# Output of a DFT surrogate for materials that may not exist (not first-principles results)

HgSr2Ge2O7 [P-421m] | ML-r2SCAN, quasi-harmonic to first order | αV/3 at room temperature (r2SCAN) 10 ppm/K
dititanium nitride [Fd-3m] | ML-r²SCAN | orientation-averaged linear expansion coefficient α(300 K) 5 ppm/K
zinc-blende aluminum antimonide | ML-r2SCAN+rVV10 | orientation-averaged linear expansion coefficient α(300 K) 4 ppm/K
nickel titanate [R-3] | ML-r2SCAN+U | orientation-averaged linear expansion coefficient α(300 K) 7 ppm/K
Ru2GeP [P21/c] | ML-r2SCAN, quasi-harmonic to first order | αV/3 at room temperature (r2SCAN) 7 ppm/K
Al2Ge2O7 [C2/c] | ML-r2SCAN, quasi-harmonic to first order | αV/3 at room temperature (r2SCAN) 2 ppm/K
Sr5Si3 [P63/mcm] | ML-r²SCAN | orientation-averaged linear expansion coefficient α(300 K) 15 ppm/K
Si7Te14PdS2 [I-4] | ML-r²SCAN | orientation-averaged linear expansion coefficient α(300 K) 16 ppm/K